Estimated by a model fitted to DFT

{"compound": "I-4 Ti3Ge(101) on P21/c Mg3P2O8(011)", "method": "ML-estimated r2SCAN+rVV10", "remark": "this method failed a lab check: work of separation", "work of separation [J/m^2]": 1.02}
{"compound": "cubic Ca3SnO(110) deposited on orthorhombic ZnSiN2(010)", "method": "ML-estimated r2SCAN+rVV10", "work of separation [J/m^2]": 1.27}
{"compound": "orthorhombic TiSi(001) deposited on orthorhombic TiGe2(111)", "method": "ML-estimated r2SCAN+rVV10", "work of separation [J/m^2]": 2.22}
{"compound": "cubic Nb3Ge(100) deposited on monoclinic LuNbO4(010)", "method": "ML-estimated r2SCAN+rVV10", "remark": "this method failed a lab check: work of separation", "work of separation [J/m^2]": 1.67}
{"compound": "trigonal MgAl2C2(10-11) deposited on monoclinic MgWO4(010)", "method": "ML-estimated r2SCAN+rVV10", "work of separation [J/m^2]": 1.12}
{"compound": "C49 ZrSi2(001) deposited on orthorhombic IrGe(011)", "method": "ML-estimated r2SCAN+rVV10", "work of separation [J/m^2]": 2.6}
{"compound": "3C-Ag(110) deposited on tetragonal CuInSe2(110)", "method": "ML-estimated r2SCAN+rVV10", "remark": "this method failed a lab check: work of separation", "work of separation [J/m^2]": 1.09}
{"compound": "VSi2(11−21) covered by Os(0001)", "method": "ML-estimated r2SCAN+rVV10", "remark": "this method has passed no lab check, and failed one on pairs that react", "work of separation [J/m^2]": 4.73}